Estimates for ideal, clean interfaces

| Formula | Functional | Remark | Work of separation [J/m²] |
|---|---|---|---|
| P4/mmm CoPt (001) on top of C2/m niobium diantimonide (001) | ML-predicted r2SCAN+rVV10 | - | 4.32 |
| P6_3/mmc V2GaC (0001) on top of P6_3/m silicon nitride (0001) | ML-predicted r2SCAN+rVV10 | this method failed a lab check: work of separation | 4.35 |
| P2_1/m zirconium triselenide (001) on top of Pnma gadolinium aluminate (100) | ML-predicted r2SCAN+rVV10 | - | 0.7 |
| R32 nickel subsulfide (01-12) on top of Pm-3m ScPd3 (110) | ML-predicted r2SCAN+rVV10 | - | 3.43 |
| R-3m Sr3P2O8 (01-12) on top of R-3 ZnPtF6 (01-12) | ML-predicted r2SCAN+rVV10 | - | 0.8 |
| P-3m1 HfSe2(0001) on R-3m CdCl2(0001) | ML-predicted r2SCAN+rVV10 | - | 0.22 |
| I4/mcm dihafnium silicide (101) on top of P6_3/mmc tantalum disulfide (0001) | ML-predicted r2SCAN+rVV10 | - | 2.13 |
| Pm-3m Ti3AlN (111) on top of Pnnm Pd2B (101) | ML-predicted r2SCAN+rVV10 | - | 4.37 |
| Fm-3m platinum (111) on top of P6_3/mmc nickel antimonide (10-10) | ML-predicted r2SCAN+rVV10 | - | 2.5 |
| I4/mmm indium (110) on top of Pm-3m VRh3 (100) | ML-predicted r2SCAN+rVV10 | - | 3.23 |
| Immm Na2PtO2(001) on P63/mmc MoTe2(0001) | ML-predicted r2SCAN+rVV10 | - | 0.43 |
| Pnma germanium monosulfide (100) on top of P-3m1 SrMg2Sb2 (10-11) | ML-predicted r2SCAN+rVV10 | - | 0.52 |